Within ML-r2SCAN+rVV10, quasi-harmonic to first order, Ba$_{2}$CBi [Cmm2] is found to have a mean linear thermal expansion coefficient at 300 K from r2SCAN of 15 ppm/K. the Al-terminated 211 MAX-structured Nb$_{2}$AlC(0001)/Al(001) interface was studied in ML-r2SCAN+rVV10 (remark: this method failed a lab check), where its work of separation equals 2.5 J m-2.